Estimates, from a fitted model

Columns: ML-estimated formation enthalpy [eV/atom]; ML-estimated bulk modulus B [GPa]
SiSnTe3 [P-31m] -0.22, 28.5
CdHBrO -1.17, 40.1
PrSrO3 [Pnma] -3.31, 112
Eu₃ScO₆ -3.60, 145
RbAl₃HF₁₁ -3.56, 48.9
Pd16O7 -0.31, 172
Zr₂Pt -0.83, 144
Sr₂BiB₄F₁₉ -3.18, 29.3
GdCo₀.₉₈Ni₀.₀₂O₂.₉₆₈ -2.59, 179
monoclinic LaAsF₈ [P2₁/m] -3.09, 30.3
Ce₃Al₀.₉₂In₀.₀₈N₀.₉₅ -0.89, 69
Nd4FeSb2Se10 -1.37, 58
Ba₃SiH₆Se₃O₁₇ -1.78, 47.2
B₅Pt₆ -0.15, 224
Gd₂Ni -0.26, 50
MgMn 0.01, 58
LuSi -0.86, 107
Li₂GeS₃ -1.04, 37.3
Sr2TeO -2.50, 51
Cr₇N₃ -0.42, 262
SrH₂SO₅ -1.98, 47.3
hexagonal GdPt₄Si [P6/mmm] -0.93, 187
NaSrScAs₂ -1.18, 46.3
KAgBr2 -1.26, 22.8